ML estimates for real and hypothetical materials (not calculations).

Compound	Functional	Remark	Ideal work of separation [J/m^2]
tantalum triselenide (001)/nickel monosilicide (111)	ML-r2SCAN+rVV10	this method failed a lab check	1.33
boron arsenide (110)/molybdenum(110)	ML-r2SCAN+rVV10	this method failed a lab check	3.38